# Surrogate-model predictions for known or invented materials

[ML-HSE06] monoclinic BaZn2As2O8 (P2_1/c), Mo dopant on an O site (remark: further charges may be stable): transition level below conduction band (+1/0) = 1.60 eV
[ML-DD-RSH-CAM] cubic ScPr3O6 (Ia-3), missing O atom (remark: further charges may be stable; 4f levels left out): transition level below conduction band (+1/0) = 1.03 eV
[ML-HSE06] Mg4ZrN4 (P-1), Nb on Zr's site (remark: further charges may be stable): transition level below conduction band (+1/0) = 0.00 eV
[ML-HSE06] orthorhombic HgCu2GeS4 (Pmn2_1), Sb dopant on a Ge site (remark: further charges may be stable): transition level below conduction band (+1/0) = 0.27 eV
[ML-r2SCAN with HSE06 band edges] rhombohedral PbMgO3 (R-3), C dopant on an O site (remark: further charges may be stable): transition level below conduction band (+1/0) = 0.10 eV
[ML-r2SCAN with HSE06 band edges] cubic RhBiSe (P2_13), H interstitial (remark: further charges may be stable): transition level below conduction band (+1/0) = 0.01 eV
[ML-DD-RSH-CAM] orthorhombic Pd3Rb2Se4 (Fddd), Li interstitial (remark: further charges may be stable): transition level below conduction band (+1/0) = 0.19 eV
[ML-DD-RSH-CAM] orthorhombic BeZn3O4 (Pmn2_1), Fe dopant on a Zn site (remark: further charges may be stable): transition level below conduction band (+1/0) = 1.39 eV
[ML-DD-RSH-CAM] Mg3Se2S (Cc), F on S's site (remark: further charges may be stable): transition level below conduction band (+1/0) = 1.01 eV
[ML-r2SCAN with HSE06 band edges] chalcopyrite AlGaN2, Sn dopant on an Al site (remark: further charges may be stable): transition level below conduction band (+1/0) = 0.16 eV
[ML-HSE06] monoclinic In2GaN3 (Cc), N-on-Ga antisite (remark: further charges may be stable): transition level below conduction band (+1/0) = 0.01 eV
[ML-r2SCAN+rVV10 with HSE06 band edges] tetragonal Sr4SbAsO (I4mm), Te dopant on an As site (remark: further charges may be stable): transition level below conduction band (+1/0) = 0.01 eV